Calculated results with some random noise added

| formula | space group | case | theory | association energy ((Al<sub>Hf</sub>–Nb<sub>Hf</sub>)<sup>0</sup> formed from Al<sub>Hf</sub><sup>-1</sup> + Nb<sub>Hf</sub><sup>+1</sup>, positive if bound) [eV] |
|---|---|---|---|---|
| monoclinic hafnia | P2<sub>1</sub>/c | aluminum-on-hafnium substitution paired with a niobium-on-hafnium substitution | approximate HSE | -0.18 |